Estimated by a model fitted to DFT

At the surrogate r²SCAN+rVV10 level, the I4/mmm Pt2Si(101)/P4_2/mnm Ti2N(111) interface shows a work of separation (WoS) of 3.77 J m⁻². According to surrogate r²SCAN+rVV10, the P6_3/mmc Hf(10-10)/R-3m KLaO2(10-14) interface (remark: this method failed a lab check: work of separation) has a work of separation (WoS) of 1.2 J m⁻². According to surrogate r²SCAN+rVV10, the I4/mmm Bi2O2Te(101)/I4/mmm Pr2O2Te(101) interface has a work of separation (WoS) of 1.28 J m⁻². At the surrogate r²SCAN+rVV10 level, the Pm-3m BaNbO3(111)/Fm-3m NbC(100) interface shows a work of separation (WoS) of 2.13 J m⁻². At the surrogate r²SCAN+rVV10 level, Cr(110) on Si3N4(0001) (β-silicon nitride structure) (remark: this method failed its lab check) shows an interfacial cleavage energy of 3.29 J m⁻². At the surrogate r²SCAN+rVV10 level, Im-3m Nb(110) on P-3m1 Ho2O2Se(0001) (remark: this method failed a lab check: work of separation) shows a work of separation (WoS) of 2.07 J m⁻². According to surrogate r²SCAN+rVV10, the P6/mmm TaB2(0001)/I4/mmm Sr2TiO4(001) interface (remark: this method failed a lab check: work of separation) has a work of separation (WoS) of 1.37 J m⁻². At the surrogate r²SCAN+rVV10 level, the P6_3/mmc Re(0001)/P-4m2 AlInP2(001) [zincblende (100)] interface (remark: this method failed a lab check: work of separation) shows a work of separation (WoS) of 2.54 J m⁻². According to surrogate r²SCAN+rVV10, the P-3m1 CaMg2Sb2(0001)/P6_3/mmc BN(0001) interface has a work of separation (WoS) of 0.32 J m⁻². According to surrogate r²SCAN+rVV10, the P6_3/mcm Zr5Ge3(0001)/R3m ZrCl2(0001) interface (remark: this method failed a lab check: work of separation) has a work of separation (WoS) of 0.58 J m⁻². At the surrogate r²SCAN+rVV10 level, P4/mmm FePt(001) on I4/mmm Pt2Si(100) shows a work of separation (WoS) of 3.88 J m⁻². According to surrogate r²SCAN+rVV10, the P-3m1 PdTe2(0001)/F-43m AlP(111)A interface (remark: this method failed a lab check: work of separation) has a work of separation (WoS) of 0.61 J m⁻². According to surrogate r²SCAN+rVV10, the P-3m1 CaZn2As2(10-11)/C2/c BiVO4(11-1) interface has a work of separation (WoS) of 0.7 J m⁻². At the surrogate r²SCAN+rVV10 level, the P-3m1 SrMg2N2(10-11)/R-3m RbTmS2(10-14) interface shows a work of separation (WoS) of 0.73 J m⁻². According to surrogate r²SCAN+rVV10, the I4/mcm Fe2B(211)/Fm-3m Rb2O(111) interface (remark: this method failed a lab check: work of separation) has a work of separation (WoS) of 0.44 J m⁻². According to surrogate r²SCAN+rVV10, the I4_1/amd SrCu2O2(100)/R-3 ZnPtF6(01-12) interface has a work of separation (WoS) of 1.11 J m⁻². According to surrogate r²SCAN+rVV10, the P6_3/mmc Al5C3N(0001)/P6_322 BaAl2O4(0001) interface has a work of separation (WoS) of 1.58 J m⁻². According to surrogate r²SCAN+rVV10, the Fm-3m Pb(100)/Pm-3m PdCu3(110) interface has a work of separation (WoS) of 2.39 J m⁻². According to surrogate r²SCAN+rVV10, W(110) deposited on VC(001) (rock salt type) (remark: this method has passed no lab check, and failed one on pairs that react) has an interfacial cleavage energy of 4.26 J m⁻². According to surrogate r²SCAN+rVV10, the P4/mmm MnPd(001)/R-3m RbTbSe2(10-11) interface (remark: this method failed a lab check: work of separation) has a work of separation (WoS) of 0.95 J m⁻². According to surrogate r²SCAN+rVV10, Fm-3m Co(100) on I4/mmm HfH2(112) has a work of separation (WoS) of 3.27 J m⁻². According to surrogate r²SCAN+rVV10, the P-3m1 ZrTe2(0001)/P2_12_12_1 GeF2(101) interface (remark: this method failed a lab check: work of separation) has a work of separation (WoS) of 0.19 J m⁻². According to surrogate r²SCAN+rVV10, the Cmcm Nb2B3(010)/Pnma SrIn2O4(001) interface (remark: this method failed a lab check: work of separation) has a work of separation (WoS) of 2.34 J m⁻². According to surrogate r²SCAN+rVV10, the Fm-3m Ag(111)/Fm-3m ThSe(100) interface has a work of separation (WoS) of 1.32 J m⁻².